Approximate values from a learned model

ML-r²SCAN+rVV10 with HSE06 band edges run on cubic ScPt3 (100)/tetragonal Ba2SnO4 (001) contact, fit 2 (remark: this method failed a lab check) finished: electron barrier = 0.7 eV
ML-r²SCAN+rVV10 with HSE06 band edges run on P63/mcm Sc5Si3(10-10) on Fm-3m CdO(100) (remark: this method failed a lab check) finished: electron barrier = -1.1 eV